Output of a DFT surrogate for possibly hypothetical materials (not calculations).

| Formula | Space group | Functional | Unscreened intraband plasma energy [eV] |
|---|---|---|---|
| monoclinic Au5Pb2Zn2 | C2/m | ML-r2SCAN | 5.54 |
| LaNiGa | P-62m | ML-r2SCAN | 3.21 |
| monoclinic HfPd8Zr2 | C2/m | ML-r2SCAN | 3.22 |
| cubic AlCu2La | Fm-3m | ML-r2SCAN | 4.35 |
| trigonal CuInSn3 | P3m1 | ML-r2SCAN | 6.93 |
| tetragonal Pd5ZnZr | P4/mmm | ML-r2SCAN | 4.37 |
| tetragonal Co2PdSi | P4/mmm | ML-r2SCAN | 4.84 |
| CaRu2Ge2 | I4/mmm | ML-r2SCAN | 2.91 |
| Ta2Ni9Ru | P4/mmm | ML-r2SCAN | 2.71 |
| tetragonal Au8Pt | I4/mmm | ML-r2SCAN | 7.06 |
| orthorhombic IrRu3Zr4 | Pmmm | ML-r2SCAN | 4.71 |
| trigonal AlCu2Sc3 | P-3m1 | ML-r2SCAN | 3.57 |
| orthorhombic GaRh2Y2 | Immm | ML-r2SCAN | 3.95 |
| YbCe | Immm | ML-r2SCAN | 2.61 |
| Ni4PdSi3 | Pnma | ML-r2SCAN | 3.80 |
| Rh3Au | P21/m | ML-r2SCAN | 5.77 |